Estimated by a model fitted to DFT

Cmcm HfTe5 (010) on P63mc CdS (10-10); ML-r2SCAN+rVV10 (remark: this method failed a lab check: work of separation); work of separation 0.27 J/m²
Pnma IrSi (011) on I-42d AgInSe2 (101); ML-r2SCAN+rVV10 (remark: this method failed a lab check: work of separation); work of separation 1.37 J/m²
Im-3m Ta (111) on C2/m Pt3Si (11-1); ML-r2SCAN+rVV10; work of separation 5.06 J/m²
Pm-3m ScAl3 (111) on R-3m Bi2Te2S (0001); ML-r2SCAN+rVV10 (remark: this method failed a lab check: work of separation); work of separation 0.63 J/m²
Fm-3m Na2Se (111) on P-3m1 La2O2Se (0001); ML-r2SCAN+rVV10; work of separation 0.36 J/m²
P4/mmm TiAl(001) on P63/mmc SrCuAs(0001); ML-r2SCAN+rVV10 (remark: this method failed a lab check: work of separation); work of separation 0.96 J/m²
interface between Ta (110) and MoN (10−11); ML-r2SCAN+rVV10 (remark: this method has passed no lab check, and failed one on pairs that react); work of separation 4.62 J/m²
I4/mmm In(001) on Fd-3m LaPt2(111); ML-r2SCAN+rVV10; work of separation 2.26 J/m²
Cmcm HfGe2 (010) on P61 In2Se3 (10-10); ML-r2SCAN+rVV10 (remark: this method failed a lab check: work of separation); work of separation 1.34 J/m²
P63/mmc Nb2AlC (0001) on Pbcn W2C (010); ML-r2SCAN+rVV10; work of separation 5.55 J/m²
Pm-3n Mo3Ge (100) on Pm-3m YAg (110); ML-r2SCAN+rVV10; work of separation 2.92 J/m²
Pm-3m LuPd (100) on Im-3m Na (100); ML-r2SCAN+rVV10; work of separation 1.37 J/m²